Surrogate-model predictions

| formula | case | theory | result |
|---|---|---|---|
| 4H-SiC | first-neighbour pair formed by Au on the Si sublattice and a single S atom replacing C | estimated HSE06 | binding energy of the complex formed via Au_Si(-2) + S_C(+1) → Au_Si–S_C(-1) 3.49 eV |
| ZrO2 | vacancy-mediated Mg_Zr (V_Zr partner) in the -6 charge state, tetragonal | ML-r2SCAN | diffusion barrier 2.57 eV |